Estimates for ideal, clean interfaces

## Ir(111) on RhSi(001) (FeSi structure)
estimated r2SCAN+rVV10 results
remark: this method has passed no lab check, and failed one on pairs that react
work of separation: 3.67 J/m²

## MgO(100)/KAuO2(010)
estimated r2SCAN+rVV10 results
work of separation: 0.21 J/m²

## Nb4AlC3(0001)/Na(110)
estimated r2SCAN+rVV10 results
work of separation: 1.36 J/m²

## PtAl(110)/LiPb(11-20)
estimated r2SCAN+rVV10 results
work of separation: 2.07 J/m²